Estimated by a model fitted to DFT

Within ML-estimated HSE06 hybrid DFT, a substitutional Ga impurity next to vanadium in an interstitial position in Si (silicon) (remark: shallow levels aren't counted) is found to have a (1+/0) donor level above the valence band of 0.88 eV.
An Al-on-Mo substitution next to O in an interstitial position (Al_Mo–O_i) in 2H-molybdenum(IV) sulfide (P6_3/mmc) was studied in surrogate HSE06 hybrid DFT, where its E_bind (Al_Mo′′ + O_i^{×} -> (Al_Mo-O_i)′′, > 0 is attractive) equals 0.25 eV.
A Ge-on-Ga substitution next to a Sb-on-Ga substitution (GeGa–SbGa) in InGaZnO4 (IGZO) (P2/m) (ordered alloy) was studied in ML-predicted HSE06 hybrid DFT, where its E_bind (neutral pair from neutral constituents, > 0 is attractive) equals -0.64 eV.
Within ML-HSE06 hybrid DFT, a Cd-on-Ga substitution next to a Re-on-Ga substitution (CdGa–ReGa) in GaN (gallium(III) nitride) (remark: shallow levels aren't counted) is found to have a (0/1−) acceptor level above the valence band of 2.98 eV.
La migration by the interstitial mechanism in BN (F-43m) (zinc-blende, charge +3) was studied in estimated r2SCAN meta-GGA, where its migration barrier equals 2.92 eV.
Interstitial B diffusion in CdTe (cadmium telluride) (q=-1) was studied in surrogate r2SCAN meta-GGA, where its migration barrier equals 0.76 eV.
Within ML-predicted r2SCAN meta-GGA, Al migration by the vacancy mechanism in InP (F-43m) (zinc-blende, on In's site, paired with a vacancy of In, charge -3) is found to have a migration barrier of 2.26 eV.
As on Mg's site next to a vacancy of Mg in MgO (Fm-3m) was studied in ML-HSE06 hybrid DFT, where its E_bind (E_F = E_v + E_g/2, > 0 is attractive) equals 1.23 eV.